Machine-learning estimates, not calculations

Substitutional Zr on the Zn site paired with a single Zr atom replacing Zn at nearest-neighbour distance in wurtzite ZnO (P63mc) was studied in surrogate HSE06, where its energy lowering upon pairing, Zr_Zn(+2) + Zr_Zn(+2) + 2 e⁻ → Zr_Zn–Zr_Zn(+2) equals -0.75 eV.
Within surrogate HSE06, an interstitial Ga atom and F occupying one N site side by side in wurtzite GaN (P63mc) is found to have a reaction energy gain for F_N(0) + Ga_i(+1) → F_N–Ga_i(+1) of 1.75 eV.